Zr6Ti3Al16V10As12Rh12 (space group #156)
functional: ML-DFT-r2SCAN
shear modulus: 82 GPa

InHg2Se (space group #194)
functional: ML-r2SCAN+rVV10
shear modulus: 9 GPa

MgC4SeN4 (space group Cmce)
functional: ML-r2SCAN+rVV10
shear modulus: 10 GPa

Ni2ZnTi4MgO12 (space group #146)
functional: ML-DFT-HSE06
shear modulus: 85 GPa